* Zr2SnO5 (C2/c): ML-r2SCAN+rVV10 predicted bandgap energy 2.37 eV
* TiVS₂ (P3̄m1, #164): ML-optB86b-vdW predicted bandgap energy 0.00 eV
* Ac3O4 (I-43d): ML-PBEsol intrinsic resistivity at 300 K 127 micro-ohm cm
* non-crystalline In-Zn-Ge-O (cation ratio In:Zn:Ge = 51:31:18): ML-r2SCAN+rVV10 (remark: a learned potential made the glass) ρ 6.11 g cm⁻³
* rhombohedral Bi₃Se₄(0001) contact to trigonal AlAsO₄(0001): ML-r2SCAN+rVV10 with HSE06 band edges (remark: this method failed a lab check) n-type SBH 1.86 eV
* Li2BaTiO4 (P1): ML-HSE06 predicted bandgap energy 5.91 eV
* WO₂F₂ (Amm2, #38): ML-r²SCAN shear modulus 33.4 GPa
* BaAgTaSe₄ (P2₁/m, #11): ML-HSE06 predicted bandgap energy 2.45 eV
* Ta₃Nb₃GeSeS₆ (P6₃/m, #176): ML-r2SCAN, quasi-harmonic to first order mean linear thermal expansion coefficient at room temperature from r2SCAN 7.4 10⁻⁶/K
* LuLaO3 (C2): ML-r²SCAN (remark: without LO-TO splitting) highest phonon wavenumber at q = 0 (without LO–TO splitting) 578 cm^-1
* non-crystalline Si-Al-O (cation ratio Si:Al = 54:46): ML-r2SCAN+rVV10 (remark: a learned potential made the glass) ρ 2.52 g cm⁻³
* Pd₁₂Pt₃Ag (P4/mmm, #123): ML-r²SCAN predicted bandgap energy 0.00 eV